Estimated by a model fitted to DFT

ML-predicted r²SCAN+rVV10 predicts that NdB₆(111) on an Ag(110) substrate has a W_sep of 1.41 J/m2.
ML-predicted r²SCAN+rVV10 gives PdCu₃(110) on a MoO₃(100) substrate (remark: this method failed a lab check: work of separation) a W_sep of 1.24 J/m2.
ML-predicted r²SCAN+rVV10 predicts that MgPd(110) on a RuO₂(100) substrate has a W_sep of 2.96 J/m2.
ML-predicted r²SCAN+rVV10 gives R-3m Ba2PCl(0001) on I4/mmm Na2HgO2(001) a W_sep of 0.14 J/m2.
ML-predicted r²SCAN+rVV10 predicts that Nb₂GaC(0001) on a ThN(111) substrate has a W_sep of 3.59 J/m2.
ML-predicted r²SCAN+rVV10 gives ZrGe(110) on a CaS(100) substrate (remark: this method failed a lab check: work of separation) a W_sep of 0.74 J/m2.
ML-predicted r²SCAN+rVV10 gives NiS(112̄0) on a cubic C(111) substrate (remark: this method failed a lab check: work of separation) a W_sep of 3.03 J/m2.
ML-predicted r²SCAN+rVV10 predicts that P21/c Pd7Se2(100) on Pnma NiSi(011) has a W_sep of 3.45 J/m2.
ML-predicted r²SCAN+rVV10 gives Co₂MnSi(111) on a Bi₄O₇(010) substrate (remark: this method failed a lab check: work of separation) a W_sep of 2.59 J/m2.
ML-predicted r²SCAN+rVV10 gives a Fe(110)/C54-type TiSi₂(001) stack (remark: this method has passed no lab check, and failed one on pairs that react) a W_sep of 4.63 J/m2.
ML-predicted r²SCAN+rVV10 gives Ag₂F(011̄1) on a Pt₃Ge₂(001) substrate a W_sep of 1.63 J/m2.
ML-predicted r²SCAN+rVV10 predicts that a CuAu(101)/GaPO₄(011̄2) stack (remark: this method failed a lab check: a work of adhesion's change between two substrates) has a W_sep of 0.84 J/m2.